| Compound | Symmetry | Case | Functional | Remark | Result |
|---|---|---|---|---|---|
| PdAs2/Si(110) metal-semiconductor junction | - | - | ML-r²SCAN with HSE06 band edges | this method failed a lab check | n-SBH 0.60 eV |
| barium zinc zirconium fluoride (Ba2ZnZr3F20) | P1 | - | ML-r2SCAN meta-GGA | - | B0 31.0 GPa |
| Ba3LuRhO6 | R-3c | - | ML-r2SCAN meta-GGA | - | mh 4.7 m_e |
| interface between Rh(111) and N-terminated ε-Fe2N-type Ta2N(−12−11) | - | - | ML-r²SCAN+rVV10 | this method failed a lab check | work of separation 4.28 J/m² |
| ordered SrSe0.75S0.25 | R-3m | - | ML-r²SCAN and r²SCAN+rVV10 | - | electronic contribution to the dielectric constant 4.62 |
| N impurity in Al at T = 450 K | - | - | ML-r2SCAN meta-GGA | - | grain boundary segregation free energy -0.39 eV |
| Ca5Y6V4O24 | I4122 | - | ML-HSE06 hybrid DFT | without LO-TO splitting | ω_max(Γ) 896 cm^-1 |
| β-Al1.25In0.25Ga0.5O3–β-Al0.75In0.25GaO3 heterointerface, (001) orientation, at the in-plane lattice constant of β-Al0.75In0.25GaO3 | - | - | an ML model of a dielectric-dependent hybrid + spin-orbit coupling | this method failed a lab check | valence band offset Ev(first layer) − Ev(second layer) -0.18 eV |
| WS2 monolayer with an a-Al0.5La0.5O1.09N0.27 overlayer | - | - | ML-r²SCAN with hybrid band edges | a learned potential made the glass; this method failed a lab check | conduction band offset Ec(insulator) − Ec(semiconductor) 2.70 eV |
| amorphous Te23Si20S57 | - | - | ML-r²SCAN+rVV10 | a learned potential made the glass | elastic modulus (E) 13.5 GPa |
| Ac2Lu2MgNiO | P3m1 | - | ML-r2SCAN meta-GGA | - | ΔHf -0.95 eV/atom |
| ordered Hf0.25Ti0.75 | Imm2 | - | ML-r2SCAN meta-GGA | - | estimated VBM–CBM gap 0.00 eV |
| HgGe(PO4)2 | C2/m | - | ML-HSE06 hybrid DFT | - | estimated VBM–CBM gap 4.53 eV |
| aluminum gallium bismuth nitride (Al4Ga3Bi3N10) | P21/c | - | ML-r²SCAN+rVV10, averaged at 300 K | - | avg. mh* 1.21 m_e |
| Ca2OTe | P4/nmm | - | ML-HSE06 hybrid DFT | - | estimated VBM–CBM gap 2.74 eV |
| Ge6Te2Rh4O3 | I-42m | (101) surface | ML-RPBE | - | N adsorption energy (RPBE) 0.80 eV |